ML-r²SCAN gives a pair of Ta_Ti and Ti_Ta antisite defects in TiTaNiAu (P4mm) (charge: 0) a ΔE for site exchange of a nearby atom pair of 0.01 eV. ML-r²SCAN gives a pair of Ba_Ti and Ti_Ba antisite defects in Ba$_4$Ti$_3$O$_{10}$ (Pbca) (charge: 0) a ΔE for site exchange of a nearby atom pair of 4.77 eV. ML-r²SCAN predicts that a pair of Zr_Hf and Hf_Zr antisite defects in Ba$_2$HfZrN$_4$ (I$\bar{4}$) (charge: 0) has a ΔE for site exchange of a nearby atom pair of 0.03 eV. ML-r²SCAN predicts that a pair of P_Sn and Sn_P antisite defects in Sn(PO$_4$)Cl (C2/c) (charge: 0) has a ΔE for site exchange of a nearby atom pair of 3.77 eV. ML-r²SCAN predicts that H and C on each other's sites in C14H26N4 (P-1) (charge: 0) has a ΔE for site exchange of a nearby atom pair of 0.56 eV. ML-r²SCAN predicts that a pair of Mg_Zr and Zr_Mg antisite defects in La$_6$Mg$_{12}$Zr$_3$Ni$_2$ (Cmmm) (charge: 0) has a ΔE for site exchange of a nearby atom pair of 0.36 eV. ML-r²SCAN gives Ra and Si on each other's sites in RaSrSiN4 (P312) (charge: 0) a ΔE for site exchange of a nearby atom pair of 6.07 eV. ML-r²SCAN predicts that a pair of Ge_Nb and Nb_Ge antisite defects in Nb$_4$GeC$_2$ (Cmcm) (charge: 0) has a ΔE for site exchange of a nearby atom pair of 5.10 eV. ML-r²SCAN predicts that Y and O on each other's sites in SrY4O6 (Cmcm) (charge: 0) has a ΔE for site exchange of a nearby atom pair of 7.06 eV. ML-r²SCAN gives Ac and Ta on each other's sites in Ac3TaO7 (P-1) (charge: 0) a ΔE for site exchange of a nearby atom pair of 2.19 eV. ML-r²SCAN predicts that a pair of Pd_Ti and Ti_Pd antisite defects in Ti$_3$Te$_2$Ir$_2$Pd$_{10}$ (Cmmm) (charge: 0) has a ΔE for site exchange of a nearby atom pair of 1.13 eV. ML-r²SCAN predicts that Ti and Mg on each other's sites in MgTi3N4 (Pm-3m) (charge: 0) has a ΔE for site exchange of a nearby atom pair of -0.22 eV. ML-r²SCAN predicts that a pair of Cu_Ta and Ta_Cu antisite defects in CuTa$_2$O$_6$ (P2$_1$/c) (charge: 0) has a ΔE for site exchange of a nearby atom pair of 1.67 eV. ML-r²SCAN predicts that a pair of Y_Ir and Ir_Y antisite defects in Y$_2$V$_7$Tc$_3$Ir$_7$ (P6$_3$/mmc) (charge: 0) has a ΔE for site exchange of a nearby atom pair of 3.30 eV. ML-r²SCAN gives a pair of Sn_Si and Si_Sn antisite defects in Ti$_8$SnSi$_7$ (P$\bar{1}$) (charge: 0) a ΔE for site exchange of a nearby atom pair of 0.51 eV. ML-r²SCAN predicts that a pair of Au_Li and Li_Au antisite defects in Li$_3$Au (Pm$\bar{3}$n) (charge: 0) has a ΔE for site exchange of a nearby atom pair of 1.04 eV. ML-r²SCAN gives a pair of Mn_P and P_Mn antisite defects in SrMnP (P4/nmm) (charge: 0) a ΔE for site exchange of a nearby atom pair of 4.54 eV. ML-r²SCAN predicts that Zn and Pd on each other's sites in Zn9Ir2Pd9 (P4/m) (charge: 0) has a ΔE for site exchange of a nearby atom pair of 0.52 eV. ML-r²SCAN gives a pair of Cu_Si and Si_Cu antisite defects in Pd$_8$CuSi$_7$ (P$\bar{1}$) (charge: 0) a ΔE for site exchange of a nearby atom pair of 0.56 eV. ML-r²SCAN gives a pair of Al_Zn and Zn_Al antisite defects in Ba$_2$Zn$_3$Al$_5$ (Ibam) (charge: 0) a ΔE for site exchange of a nearby atom pair of -0.06 eV. ML-r²SCAN gives Ga and Au on each other's sites in YCuAu4Ga2 (R-3m) (charge: 0) a ΔE for site exchange of a nearby atom pair of 0.31 eV. ML-r²SCAN predicts that a pair of Cu_Cd and Cd_Cu antisite defects in CdCu$_2$S$_4$ (Fd$\bar{3}$m) (charge: 0) has a ΔE for site exchange of a nearby atom pair of 0.29 eV. ML-r²SCAN gives a pair of Ir_Pt and Pt_Ir antisite defects in Pt$_3$IrO$_8$ (Immm) (charge: 0) a ΔE for site exchange of a nearby atom pair of -0.11 eV. ML-r²SCAN gives a pair of In_Mg and Mg_In antisite defects in MgIn$_3$ (Pm$\bar{3}$m) (charge: 0) a ΔE for site exchange of a nearby atom pair of 0.21 eV.